Machine-learning estimates, not calculations

| Formula | System | Theory | Remark | Result |
|---|---|---|---|---|
| rocksalt titanium nitride | diffusion of Ti-site Na via Ti vacancies | ML-r2SCAN | - | migration barrier 3.79 eV |
| α-quartz germania | B(i) migration, charge state -1 | ML-HSE06 | - | migration barrier 2.23 eV |
| wurtzite gallium nitride | Na(Ga)-Sn(Ga) associate | ML-HSE06 | shallow levels aren't counted | transition level ε(1+/0) measured from the VBM 0.26 eV |
| rhombohedral perovskite LAO | Hf(Al)-Zn(Al) associate | ML-HSE06 | - | binding energy E_b (energy cost of separating the pair) for Hf(Al)^1+ + Zn(Al)^0 → (Hf(Al)–Zn(Al))^1+ 0.16 eV |